amorphous Cu46Y33Si15Al6; ML-DFT (r2SCAN) (remark: a learned potential made the glass); density 5.76 g/cm³
rhombohedral Cr2YSr7O12 (R32); ML-DFT (r2SCAN) (remark: without LO-TO splitting); highest zone-center phonon frequency 617 cm⁻¹
ScOI (Pmmn), Sc on I's site; ML-hybrid DFT (HSE06) (remark: further charges may be stable); transition level above valence band (+1/0) 2.57 eV
tetragonal TaHgO3 (P-4c2), (001) face, from the bulk band edges; ML-DFT (r2SCAN); ionization potential 6.55 eV
BaY2CoS5 (I4/mcm); ML-DFT (r2SCAN) (remark: without LO-TO splitting); highest zone-center phonon frequency 390 cm⁻¹
monoclinic BaB2O4 (P21/c); ML-DFT (r2SCAN); bulk modulus 116 GPa
Fd-3m C(100) on Pnma CaTiO3(010); ML-r2SCAN+rVV10 with HSE06 band edges; valence offset (film less substrate) 2.32 eV
non-crystalline Fe-B-Ir-Si (31 at.% B, 15 at.% Ir and 8 at.% Si, balance Fe); ML-DFT (r2SCAN) (remark: a learned potential made the glass); formation energy -0.08 eV/atom